Learned estimates of DFT results for real and hypothetical materials.

1. orthorhombic MgTi2O5(110) grown on cubic Ar(100): ML-r2SCAN+rVV10 with HSE06 band edges ΔEc (MgTi2O5 relative to Ar) -2.66 eV
2. SiZr3Se8 (No. 215): ML-r2SCAN and r2SCAN+rVV10 highest longitudinal-optic (LO) polar mode frequency 418 1/cm
3. Pb4C9 (No. 29): ML-r2SCAN+SOC r²SCAN energy gap with spin-orbit interaction 0.37 eV
4. La2Ta3Nb3C5N5 (R-3): ML-DFT (r2SCAN) formation energy per atom including spin-orbit coupling -0.96 eV atom⁻¹